Surrogate-model predictions

Task: estimate the estimated r²SCAN+rVV10 result for cubic FeNi3(100) on monoclinic NbTe2(10-1).
Answer: work of separation 2.11 J/m²

Q: What does estimated r²SCAN+rVV10 give for face-centered cubic Pt(111) on olivine-type BeAl2O4(100) (remark: this method failed a lab check: work of separation)?
A: The work of separation is 1.57 J/m².

Q: What does estimated r²SCAN+rVV10 give for fcc Cu(110) on hexagonal FeSn(10-10)?
A: The work of separation is 2.43 J/m².

Q: What does estimated r²SCAN+rVV10 give for anti-ThCr2Si2-type Gd2BiO2(103) on 413 MAX phase AlTi4N3(0001)?
A: The work of separation is 3.06 J/m².

Task: estimate the estimated r²SCAN+rVV10 result for A15 Cr3Si(111) on hexagonal Sr(0001).
Answer: work of separation 1.9 J/m²

Q: What does estimated r²SCAN+rVV10 give for Pm-3m RuAl(100) on I4/mcm V5Si3(100)?
A: The work of separation is 6.04 J/m².

Task: estimate the estimated r²SCAN+rVV10 result for TiSi2(010) [Cmcm] on orthorhombic Al2TiO5(011) (remark: this method failed a lab check: work of separation).
Answer: work of separation 1.42 J/m²

Task: estimate the estimated r²SCAN+rVV10 result for face-centered cubic Th(111) on orthorhombic Nb2C(201).
Answer: work of separation 3.51 J/m²